ML-r2SCAN+rVV10 with HSE06 band edges predicts that tetragonal MnO₂ (100) covered by cubic LaTe (100) (remark: this method failed a lab check) has an electron barrier of 0.2 eV.

an ML model of a dielectric-dependent hybrid with spin–orbit coupling gives the β-Ga₂O₃/β-Ga₀.₇₅Al₁.₂₅O₃ interface (substrate: β-Al₀.₅Ga₁.₅O₃(−201)) (remark: this method failed a lab check) an electron barrier from the first layer into the second of 1.1 eV.